Estimates, from a fitted model

Columns: ML-estimated mean atomic volume [Å³]; ML-estimated formation enthalpy [eV/atom]; ML-estimated bulk modulus B [GPa]
TaNiB is 11.04 -0.62 270
RbCo4Sb10Si2 is 22.3 -0.21 90
SnF2·H2O is 12.65 -1.61 17
VCu2 is 12.36 0.06 150
Ag3.88Ba6Sn3.12S16 is 25.6 -1.32 46
Ga4COF6 is 14.22 -2.25 52
Bi4W3O4 is 19.03 -0.87 80
Eu2GeI2O3 is 23.2 -2.40 42